Rough figures, taken from calculations and perturbed at random

{"compound": "wurtzite GaN", "space_group": "P63mc", "system": "one H atom in an interstitial position immediately neighbouring the Li-on-Ga substitution", "method": "approximate HSE06", "equilibrium binding energy at the conduction band's bottom [eV]": 1.76}
{"compound": "monoclinic HfO2", "space_group": "P21/c", "system": "substitutional aluminum on the hafnium sublattice next to a N_O substitution", "method": "approximate HSE06", "binding energy (positive if they attract) (Al_Hf(-1) + N_O(+4) → Al_Hf–N_O(+3)) [eV]": 3.07}
{"compound": "α-quartz SiO2", "space_group": "P3221", "system": "nearest-neighbour configuration of B at a site normally held by Si and one B atom in place of a host Si atom", "method": "approximate HSE06", "binding energy associated with B_Si(-1) + B_Si(0) → B_Si–B_Si(-1) [eV]": 0.48}
{"compound": "diamond cubic Si", "space_group": "Fd-3m, No. 227", "system": "defect pair of vanadium in an interstitial position and a substitutional gold atom", "method": "approximate DFT-HSE06", "complex binding energy (positive if bound) for E_F at the VBM [eV]": 0.8}
{"compound": "4H-SiC", "space_group": "P63mc", "system": "vanadium (V, which isn't a vacancy) on Si's site next to a vacancy of C", "method": "approximate hybrid DFT (HSE06)", "association energy (E_F at the VBM, energy released on pairing) [eV]": -0.72}